Machine-learning estimates, not calculations

estimated r2SCAN+rVV10 gives the NbP(101) [I41md]/RbHoO2(0001) [R-3m] interface (remark: this method failed a lab check: work of separation) an interfacial work of separation of 0.63 J/m^2. estimated r2SCAN+rVV10 gives K(110) on GaN(11−20) (remark: this method failed its lab check) an interfacial work of separation of 0.81 J/m^2. estimated r2SCAN+rVV10 predicts that the LaSn3(100) [Pm-3m]/SrN2O6(100) [Pa-3] interface (remark: this method failed a lab check: work of separation) has an interfacial work of separation of 0.92 J/m^2. estimated r2SCAN+rVV10 predicts that the ErSb(100) [Fm-3m]/Ga2O3(0001) [R-3c] interface (remark: this method failed a lab check: work of separation) has an interfacial work of separation of 1.41 J/m^2. estimated r2SCAN+rVV10 predicts that La(111) on MoB(112) (α-MoB structure) (remark: this method has passed no lab check, and failed one on pairs that react) has an interfacial work of separation of 3.14 J/m^2. estimated r2SCAN+rVV10 gives Ga(010) on Mo-ended SrMoO3(001) (cubic perovskite structure) (remark: this method has passed no lab check, and failed one on pairs that react) an interfacial work of separation of 1.5 J/m^2. estimated r2SCAN+rVV10 predicts that the FePt(001) [P4/mmm]/HoRh(111) [Pm-3m] interface has an interfacial work of separation of 4 J/m^2. estimated r2SCAN+rVV10 predicts that the TiRe(110) [Pm-3m]/SnO2(100) [P42/mnm] interface (remark: this method failed a lab check: work of separation) has an interfacial work of separation of 3.96 J/m^2. estimated r2SCAN+rVV10 predicts that the SrZrO3(110) [Pm-3m]/GeO2(110) [P42/mnm] interface has an interfacial work of separation of 1.17 J/m^2. estimated r2SCAN+rVV10 predicts that the Ta(100) [Im-3m]/GeS(001) [Pnma] interface (remark: this method failed a lab check: work of separation) has an interfacial work of separation of 2.97 J/m^2. estimated r2SCAN+rVV10 gives the Co(111) [Fm-3m]/ZrPtGe(001) [Pnma] interface an interfacial work of separation of 3.67 J/m^2. estimated r2SCAN+rVV10 gives the MoO3(100) [Pnma]/GeTe(100) [Fm-3m] interface an interfacial work of separation of 0.36 J/m^2. estimated r2SCAN+rVV10 gives the CoGa(110) [Pm-3m]/ZrRh3(110) [Pm-3m] interface an interfacial work of separation of 4.2 J/m^2. estimated r2SCAN+rVV10 predicts that the ZrW2(110) [Fd-3m]/LaGaO3(100) [Pnma] interface (remark: this method failed a lab check: work of separation) has an interfacial work of separation of 3.03 J/m^2. estimated r2SCAN+rVV10 gives the CuRhO2(01-12) [R-3m]/NbFeSb(110) [F-43m] interface an interfacial work of separation of 2.81 J/m^2. estimated r2SCAN+rVV10 gives P42/mnm NiF2(110) on P-4m2 InGaSb2(001) [zincblende (100)] an interfacial work of separation of 0.58 J/m^2.